compound & symmetry & functional & total integrated IR intensity [km/mol] \\
\hline
LiCrF$_4$ & P2$_1$/c & ML-r2SCAN+U and HSE06 & 2015 \\
Rb2AgVS4 & Fddd & ML-r2SCAN+rVV10 and r2SCAN & 1368 \\
Na$_2$CuPd$_3$F$_{10}$ & C2/m & ML-r2SCAN and HSE06 & 3064 \\
GaAl$_3$P$_4$ & P-43m & ML-r2SCAN+rVV10 and r2SCAN & 3548 \\